Estimates for ideal, clean interfaces

Formula	Method	Remark	Result
Fm-3m PbTe(111) on R-3m RbTbS2(10-14)	ML-r²SCAN+rVV10	-	interface separation energy 0.42 J/m²
bcc V(110)/delafossite PtCoO2(01-12)	ML-r²SCAN+rVV10	-	interface separation energy 4.57 J/m²
P4/mbm Hf3Ge2(100) on I-42d AgInSe2(110)	ML-r²SCAN+rVV10	this method failed a lab check: work of separation	interface separation energy 2.33 J/m²
tetragonal CuAu(101)/L12 ThRh3(100)	ML-r²SCAN+rVV10	-	interface separation energy 3.33 J/m²
Cd(0001) on Mg-ended MgB2(0001) (aluminium diboride structure)	ML-r²SCAN+rVV10	this method has passed no lab check, and failed one on pairs that react	work of interfacial separation per unit area 1.47 J/m²
monoclinic ZrTe3(001)/hexagonal Nd(0001)	ML-r²SCAN+rVV10	-	interface separation energy 1.79 J/m²
CsCl-type NdHg(111)/rhombohedral CaCN2(01-12)	ML-r²SCAN+rVV10	this method failed a lab check: work of separation	interface separation energy 0.72 J/m²
Im-3m W(110) on R-3m RbYS2(0001)	ML-r²SCAN+rVV10	this method failed a lab check: work of separation	interface separation energy 0.28 J/m²